Crystal & Symmetry & Method & Plasma frequency [eV] \\
\hline
Ta$_{5}$WCr$_{6}$ & No. 84 & ML-DFT (r2SCAN) & 5.1 \\
Si$_{2}$Cu$_{3}$Au$_{3}$ & No. 71 & ML-DFT (r2SCAN) & 5.7 \\
CaMg$_{2}$AlCo$_{2}$Pd$_{2}$ & No. 62 & ML-DFT (r2SCAN) & 2.7 \\
Sn$_{6}$Bi$_{3}$Pt$_{8}$Au$_{16}$ & No. 119 & ML-DFT (r2SCAN) & 3.7 \\
FeIr$_{3}$ & No. 123 & ML-DFT (r2SCAN) & 5.6 \\
LuHf$_{2}$Ni$_{8}$Pd$_{2}$Pt$_{5}$ & No. 11 & ML-DFT (r2SCAN) & 3.1 \\
LaHfGe3 & P63/mmc & ML-DFT (r2SCAN) & 3.2 \\
ScV$_{3}$In$_{12}$Ga$_{3}$Pd$_{3}$ & No. 123 & ML-DFT (r2SCAN) & 2.6 \\
CuSi$_{8}$Ag$_{7}$Ir$_{4}$ & No. 115 & ML-DFT (r2SCAN) & 4.0 \\
TiTa3In2C2 & P3m1 & ML-DFT (r2SCAN) & 3.8 \\
K$_{2}$AgNiBr$_{6}$ & No. 87 & ML-r²SCAN+U+rVV10 & 1.7 \\
Co$_{4}$PtSnC$_{2}$ & No. 187 & ML-DFT (r2SCAN) & 2.9 \\
Rb$_{2}$In$_{16}$GaAg$_{10}$Au$_{4}$ & No. 157 & ML-DFT (r2SCAN) & 4.5 \\
LaPdBi & No. 62 & ML-DFT (r2SCAN) & 0.8 \\
La$_{5}$Pd$_{5}$Ag$_{2}$ & No. 12 & ML-DFT (r2SCAN) & 2.8 \\
HfTaCu & No. 74 & ML-DFT (r2SCAN) & 4.0 \\